This document contains no calculations or measurements, only machine-learned estimates of what each named method would give. Some random noise has been added.

System: a vacancy with one In and two Bi on neighbouring lattice sites in α-Ge; functional: ML-predicted DFT-HSE06; total binding energy (energy released on assembling the neutral cluster from isolated neutral defects): about 3.99 eV.
The ML-predicted DFT-r2SCAN number for the film-substrate work of separation (including relaxation, with the impurity remaining on the surface where it is more stable) of Ta(110) in contact with HfC(001) across an interface containing nitrogen at 7.5 atoms per nm² (remark: not checked against measurements) is about 2.0 J m⁻².
The table lists the ML-predicted r2SCAN+rVV10 relaxed separation energy per unit area for Cu(111) deposited over zirconium at a coverage of 0.42 ML on TiN(110) (remark: this method has passed no lab check, and failed one on pairs that react) as 3.4 J m⁻².
Q: What is the ML-predicted DFT-r2SCAN segregation energy for phosphorus on a host lattice site at the interface that Ge(110) forms with MoSi$_{2}$ (remark: an idealized interface)? A: -1.6 eV.
Note on the Sc(0001)/TiSi-terminated Ti$_{5}$Si$_{3}$(0001) stack with 12.5 atoms/nm² of oxygen between the layers (remark: this method has passed no lab check, and failed one on pairs that react): film-substrate work of separation (including relaxation, with the impurity remaining on the surface where it is more stable) with ML-predicted r2SCAN+rVV10 is 1.9 J m⁻².
The ML-predicted DFT-r2SCAN segregation energy per atom (most stable interface position minus a position inside the semiconductor) for scandium at an interstitial site in the interfacial region of amorphous Tm$_{0.7}$Al$_{0.3}$O$_{0.91}$N$_{0.39}$/SiGe$_{3}$(001) (remark: an idealized interface; a learned potential made the glass) is -5.33 eV.
For the amorphous Si$_{0.6}$Ca$_{0.4}$O$_{1.16}$N$_{0.29}$/SiGe(001) interface with sulfur occupying one Si site (remark: an idealized interface; a learned potential made the glass), the ML-predicted DFT-r2SCAN energy of segregation (dopant at the optimal interface site minus dopant in the semiconductor) is -0.76 eV.
According to ML-predicted DFT-r2SCAN, the dopant segregation energy for the bismuth-on-Si substitution at the boundary between Si(001) and a film of Mo (remark: an idealized interface) equals -0.82 eV.
ML-predicted r2SCAN+rVV10 | W(110) in contact with TaN-terminated tungsten carbide-structured TaN(10-11) across an interface containing 5.6 magnesium atoms per square nanometre (remark: this method has passed no lab check, and failed one on pairs that react) | work of separation | 2.5 J m⁻²
The short answer is that the ML-predicted DFT-HSE06 complex binding energy (neutral pair from neutral constituents, isolated defects minus complex) for a complex of a Te atom occupying an O lattice site and a Pt interstitial defect in bromellite (BeO) is 2.22 eV.
